Surrogate-model predictions for possibly hypothetical materials (not simulated directly)

Calculations on hexagonal CaTa3Te6 (P6_3/mcm) with ML-HSE06 yield a bandgap calculated with spin–orbit coupling (SOC) of 0.00 eV.

Calculations on monoclinic La6Sb2I3O (C2/m) with ML-r²SCAN+rVV10 yield a density of states at the Fermi level with spin-orbit coupling of 0.498 per eV per atom.

With ML-r²SCAN+rVV10 and r²SCAN, we obtain for orthorhombic YBiTe3 (Ama2) an electron effective mass including polaronic renormalisation of 0.46 m_0.

Calculations on orthorhombic YMn6Ge6 (Immm) with ML-r²SCAN yield an ε″ (interband, 0.5 eV) of 52.

Calculations on a neutral Ga vacancy (VGa) in orthorhombic gallium orthoarsenate (GaAsO4) (Cmcm) (Ga-rich conditions) with ML-r²SCAN yield a net magnetic moment change Δμ of 1.24 μB.

Calculations on monoclinic La2IrO6 (P2_1/c) with ML-r²SCAN and r²SCAN+rVV10 yield a refractive index anisotropy (Δn) of 0.112.

With ML-r²SCAN, we obtain for monoclinic Be2AlNbO6 (C2/c) an inverse volume compressibility of 215 GPa.

With ML-r²SCAN, we obtain for hexagonal CaInNi9AgSn12Au2 (P-6m2) a solar energy absorption of an opaque layer of 37.2 %.

With ML-r²SCAN+rVV10, we obtain for Pnma SrZrO3(001) on R-3m Ba3Nb2O8(01-15) an interfacial dipole shift of 0.40 eV.

With ML-r²SCAN, we obtain for Sr3BiVO8 (R3m) (at 300 K) a percentage contribution of four-phonon processes to the scattering of heat-carrying phonons of 21.1.

Calculations on monoclinic NaGd3SiAt2O6 (Cm) with ML-r²SCAN yield a r2SCAN gap without SOC of 2.63 eV.

With ML-r²SCAN, we obtain for SnMoO5 (C2/c) an infrared intensity sum of 6918 km/mol.